Within ML-r2SCAN, YPd4Ag (F-43m, no. 216) is found to have an ε_1 at 633 nm of -4.5.
ZrLuInC (Pmm2, no. 25) was studied in ML-r2SCAN, where its ε_1 at 633 nm equals 2.9.
Within ML-r2SCAN, Mg2Rh2Sn (C2/c, no. 15) is found to have an ε_1 at 633 nm of -1.2.
Within ML-r2SCAN, ZrSi2VN4 (P2/m) is found to have an ε_1 at 633 nm of 3.5.
WRh4Ir2 (C2/m, no. 12) was studied in ML-r2SCAN, where its ε_1 at 633 nm equals -19.9.
Within ML-r2SCAN, Y2GeAl3 (P63/mmc, no. 194) is found to have an ε_1 at 633 nm of 1.8.
Zr2PdPtAl2 (P-6m2, no. 187) was studied in ML-r2SCAN, where its ε_1 at 633 nm equals -1.8.
Ti2Zn2YPt (Pm) was studied in ML-r2SCAN, where its ε_1 at 633 nm equals -2.4.
BaNb4O6 (P4/mmm, no. 123) was studied in ML-r2SCAN, where its ε_1 at 633 nm equals 5.5.
YFe3Ge2 (P6/mmm, no. 191) was studied in ML-r2SCAN, where its ε_1 at 633 nm equals 0.0.
Within ML-r2SCAN, Sc4Rh7Sb6 (Im-3m) is found to have an ε_1 at 633 nm of 3.9.
Mg3Y4Ge7 (C2/m, no. 12) was studied in ML-r2SCAN, where its ε_1 at 633 nm equals 6.4.
Within ML-r2SCAN, TaFePt2 (P4/mmm) is found to have an ε_1 at 633 nm of 6.8.
Within ML-r2SCAN, RhPd4Zn2Ga (P4/mmm, no. 123) is found to have an ε_1 at 633 nm of -6.6.
Within ML-r2SCAN, Ag4Bi3 (Immm, no. 71) is found to have an ε_1 at 633 nm of -12.2.
Within ML-r2SCAN, BaY11Au (C2/m) is found to have an ε_1 at 633 nm of -4.3.
Within ML-r2SCAN, Mg4Ag3Ru (Pmm2, no. 25) is found to have an ε_1 at 633 nm of -10.5.
Within ML-r2SCAN, Y2Ni3PtSi4 (P1) is found to have an ε_1 at 633 nm of -0.6.
Within ML-r2SCAN, La4Ru2Ag5 (P2/m, no. 10) is found to have an ε_1 at 633 nm of -3.5.
Within ML-r2SCAN+U, MnCr2GaO8 (Cmmm, no. 65) is found to have an ε_1 at 633 nm of 6.2.
TiFeCoGe (F-43m, no. 216) was studied in ML-r2SCAN, where its ε_1 at 633 nm equals 16.0.
Pd5Zn2Si (Pbam, no. 55) was studied in ML-r2SCAN, where its ε_1 at 633 nm equals -9.8.
YNi2Si2 (P4/nmm) was studied in ML-r2SCAN, where its ε_1 at 633 nm equals -1.1.
Within ML-r2SCAN+rVV10, Cs2Ni3Te4 (Ibam, no. 72) is found to have an ε_1 at 633 nm of 2.3.
Sr3LaSe4 (Cmmm, no. 65) was studied in ML-r2SCAN+rVV10, where its ε_1 at 633 nm equals 2.6.
ZrNi2ZnMg4 (I4/mmm, no. 139) was studied in ML-r2SCAN, where its ε_1 at 633 nm equals -0.5.
PtZnIn4 (P4/mmm, no. 123) was studied in ML-r2SCAN, where its ε_1 at 633 nm equals -12.1.
Within ML-r2SCAN, La3CoGa2 (P4/mmm, no. 123) is found to have an ε_1 at 633 nm of -1.2.
Within ML-r2SCAN, Sc2Mg4MnTe (Amm2, no. 38) is found to have an ε_1 at 633 nm of -2.6.
Within ML-r2SCAN, Sr3Ir2Au2Ge4 (Immm) is found to have an ε_1 at 633 nm of 0.4.
Within ML-r2SCAN, Nd2Ni2Cd (P4/mbm, no. 127) is found to have an ε_1 at 633 nm of -5.7.
Within ML-r2SCAN, SrLa6YNi5P5 (P21/c, no. 14) is found to have an ε_1 at 633 nm of 4.2.